# Learned estimates of DFT results for known or invented materials (not simulated directly)

We ran ML-r2SCAN on amorphous Si0.49Y0.4Al0.06Ti0.05O1.77 (remark: a learned potential made the glass) and found that its formation energy is -3.31 eV/atom.